Approximate values: calculated results with some random noise added.

Within approximate r2SCAN with HSE06 band edges, the Ec − EF at the interface for VPd3 on diamond(110) (remark: this method failed its lab check) comes to 3.84 eV.
Next is the zircon-type HfSiO₄ (110)/chalcopyrite AgAlTe₂ (110) interface, where approximate r2SCAN+rVV10 with HSE06 band edges puts the valence band offset Ev(HfSiO₄) − Ev(AgAlTe₂) at -4.11 eV.
Approximate HSE06 | the Al_Ti–F_O pair in tetragonal TiSrO₃ (remark: sensitive to the host's soft mode; the perfect host can distort, which the reference lacks) | complex binding energy (neutral pair from neutral constituents, isolated defects minus complex) | about 3.62 eV
We consider S on Si's site next to S on Si's site in diamond cubic Si (Fd-3m), for which the approximate HSE06 complex binding energy (Fermi level at the conduction band minimum, isolated defects minus complex) is about 2.12 eV.
Entry for Fd-3m MgAl2O4(110) on Pnma NdRhO3(001) (remark: 4f levels left out): approximate r2SCAN+rVV10 with HSE06 band edges conduction band offset Ec(MgAl₂O₄) − Ec(NdRhO₃) = 2.7 eV.
